{"compound": "Ba2Pa2O7", "space_group": "Fd-3m", "method": "ML-DFT-r2SCAN", "remark": "without LO-TO splitting", "highest-frequency Γ mode without LO–TO splitting [cm^-1]": 710}